* SiPbO3 in R-3m, B on Si's site: ML-r²SCAN+rVV10 with HSE06 band edges (remark: further charges may be stable) acceptor ionization energy (0/-) 0.65 eV
* Cs2EuSrSb2 in P-4m2: ML-r²SCAN+rVV10 formation energy from the elements -0.99 eV atom⁻¹
* Ti2NbAu in P4/mmm: ML-r²SCAN B_0 150 GPa
* amorphous Hf0.92B0.08O1.96: ML-r²SCAN+rVV10 (remark: a learned potential made the glass) density ρ 9.10 g/cm3
* ScCo contact on diamond (001): ML-r²SCAN interface energy per unit area 3.01 J m-2
* HfO2 (111) [Fm-3m] with a HfSiS (001) [P4/nmm] overlayer: ML-r²SCAN+rVV10 with HSE06 band edges (remark: this method failed a lab check) electron barrier height 2.09 eV
* SiI4O12 bilayer: ML-r²SCAN+rVV10 (remark: this method failed a lab check) ideal work of separation 0.640 J m-2
* Ta2N (10-10) [P-31m] with a Zr3Te (110) [I-4] overlayer: ML-r²SCAN+rVV10 (remark: this method failed a lab check) work of separation W_sep 4.46 J m-2
* Mo2N contact on AlGaN2 (000-1): ML-r²SCAN with HSE06 band edges (remark: this method failed a lab check) electron barrier height 2.35 eV
* RhFe5Ga6 in Immm: ML-r²SCAN formation energy from the elements -0.14 eV atom⁻¹
* amorphous SiO2/HfO2 gate stack with 75% Sr–25% Nd oxide dipole layer: ML-r²SCAN (remark: a learned potential made the glass; this method failed a lab check; the HfO2 is largely crystalline) threshold voltage shift -1.045 V
* nickel orthotellurate in R-3: ML-HSE06 estimated band gap E_g 3.63 eV